R3̄m KPrO₂ (101̄4)/Pnma LaRhO₃ (100) heterostructure
functional: ML-r2SCAN+rVV10 with HSE06 band edges
remark: 4f levels left out
valence offset (film less substrate): -0.9 eV

Cd(0001) on Li2O(111) (antifluorite structure)
functional: ML-r2SCAN+rVV10 with HSE06 band edges
electron barrier: 4.7 eV

SiO₂ (110) (rutile structure) covered by Ti (0001)
functional: ML-r2SCAN+rVV10
remark: this method failed a lab check
work of separation: 2.5 J/m²

GaF₃ (No. 221)
functional: ML-DFT-r2SCAN
electronic permittivity: 2.1